Surrogate-model predictions

crystal & space group & case & functional & result \\
\hline
baddeleyite-type HfO2 & - & nearest-neighbour configuration of a single Sr atom replacing Hf and one Te atom in place of a host O atom & estimated HSE06 & stabilization energy of the pair in Sr_Hf(-2) + Te_O(+2) → Sr_Hf–Te_O(0) 1.94 eV \\
zinc-blende SiGe & F$\bar{4}$3m, cubic & phosphorus replacing silicon next to the vanadium interstitial, an ordered alloy & ML-hybrid DFT (HSE06) & binding energy (positive if they attract) (P_Si(+1) + vanadium_i(0) + e⁻ → P_Si–vanadium_i(0)) 0.51 eV \\